Surrogate-model predictions for possibly hypothetical materials (not calculations).

ML-r2SCAN+U run on CuMnPdO4 [Imma] finished: vibrational Helmholtz free energy at 50 K = 63.9 meV per atom